Q: What does ML-r2SCAN+rVV10 give for LaB4O9H3 (space group P-1)?
A: The Debye temperature of the mean phonon frequency is 1560 K.

Q: What does ML-DFT-r2SCAN give for Cu10Si5Te3Pd2Se14 (space group P1)?
A: The Debye temperature of the mean phonon frequency is 320 K.

Q: What does ML-DFT-r2SCAN give for InKCs2F6 (space group Fm-3m)?
A: The Debye temperature of the mean phonon frequency is 351 K.

Task: estimate the ML-DFT-r2SCAN result for Li2AgPS4 (space group I-42m).
Answer: Debye temperature of the mean phonon frequency 495 K